A fitted model's guesses for known or invented materials (not simulated directly).

We ran ML-r2SCAN+rVV10 on a (0001)-oriented surface of rhombohedral cadmium gallium selenide (CdGa2Se4) (R-3m) and found that its IP is 5.10 eV. We ran ML-HSE06 + spin-orbit coupling on the GaSb0.5625P0.4375/Ga0.875In0.125As interface, strained to In0.9125Al0.0875As (001) (remark: this method failed a lab check) and found that its VBM of GaP0.4375Sb0.5625 relative to In0.125Ga0.875As is 0.14 eV. When HfScNiZn2In (Cm) is calculated with ML-r²SCAN, the estimated E_g is 0.00 eV. We ran ML-r²SCAN on a (3 1 2)-oriented surface of cubic PtNb6Sb (Pm-3) and found that its γ_surf is 2.19 J/m^2. When tetragonal NbTaO4 (I41/a) is calculated with ML-HSE06, the optical dielectric constant is 7.18. We ran ML-r²SCAN on a (3 1 0)-oriented surface of tetragonal Sn2LuPr2 (P4/mbm) and found that its E_vac − E_F is 3.42 eV. We ran ML-r2SCAN and r2SCAN+rVV10 on cubic rubidium telluride (Rb2Te) (Fm-3m) and found that its static relative permittivity is 5.28. When a substitutional praseodymium impurity at the lithium site (PrLi) in trigonal MgYLiBN3 (P3m1) is calculated with ML-r2SCAN with HSE06 band edges (remark: further charges may be stable; 4f levels left out), the (0/-) charge transition level above the VBM is 3.24 eV.